# A fitted model's guesses for real and hypothetical materials (not simulated directly)

When CrW7(P2O7)8 in P-1, #2 is calculated with ML-r²SCAN+U, the mean sound speed is 3.40 km/s.
We ran ML-r2SCAN meta-GGA on NdCu9Sn4 in I4/mcm, #140 and found that its mean sound speed is 2.68 km/s.
When La3PdRu2Ga3 in P-62m, #189 is calculated with ML-r2SCAN meta-GGA, the mean sound speed is 2.12 km/s.
We ran ML-r2SCAN meta-GGA on RaBr2F8 in I-42d, #122 and found that its mean sound speed is 1.42 km/s.
When Sc2PtAl in P4/mmm is calculated with ML-r2SCAN meta-GGA, the mean sound speed is 2.93 km/s.
We ran ML-r2SCAN meta-GGA on HfTiAuZn in F-43m, #216 and found that its mean sound speed is 1.99 km/s.
We ran ML-r2SCAN meta-GGA on BaTiWO6 in P-31c, #163 and found that its mean sound speed is 2.92 km/s.
We ran ML-r2SCAN meta-GGA on SrAg2CuF6 in P21/c, #14 and found that its mean sound speed is 1.88 km/s.
When Zn2P7Rh8Au14 in Amm2, #38 is calculated with ML-r2SCAN meta-GGA, the mean sound speed is 1.88 km/s.
We ran ML-r²SCAN+rVV10 on Y4SbS2 in Cmcm and found that its mean sound speed is 3.14 km/s.
We ran ML-r2SCAN meta-GGA on Ca2Sn6P3 in P-62m, #189 and found that its mean sound speed is 2.08 km/s.
When Rh2PdIn in P4/mmm, #123 is calculated with ML-r2SCAN meta-GGA, the mean sound speed is 2.65 km/s.
We ran ML-r2SCAN meta-GGA on LuNiSc2 in Cmcm, #63 and found that its mean sound speed is 2.37 km/s.
When Ti2Mn2Te in Cmmm, #65 is calculated with ML-r2SCAN meta-GGA, the mean sound speed is 2.76 km/s.
When TaIrNi in Imm2, #44 is calculated with ML-r2SCAN meta-GGA, the mean sound speed is 2.54 km/s.
We ran ML-r2SCAN meta-GGA on Sc5ZrIr4 in P4/mmm and found that its mean sound speed is 2.79 km/s.
When LaMgPt2As2 in Pmc21, #26 is calculated with ML-r2SCAN meta-GGA, the mean sound speed is 2.11 km/s.
When Pd2S in Pn-3m is calculated with ML-r2SCAN meta-GGA, the mean sound speed is 1.80 km/s.
We ran ML-r2SCAN meta-GGA on MgTiIn2 in P4/mmm and found that its mean sound speed is 3.15 km/s.
When CaRh5In2 in Immm, #71 is calculated with ML-r2SCAN meta-GGA, the mean sound speed is 2.44 km/s.
When Ti4BN2 in Cmcm, #63 is calculated with ML-r2SCAN meta-GGA, the mean sound speed is 6.10 km/s.
When Nd3NbO7 in Pnma is calculated with ML-r2SCAN meta-GGA, the mean sound speed is 3.63 km/s.
When LaCoGeO5 in Pmn21, #31 is calculated with ML-r²SCAN+U, the mean sound speed is 3.60 km/s.
We ran ML-r2SCAN meta-GGA on Y3N2 in R-3m and found that its mean sound speed is 3.34 km/s.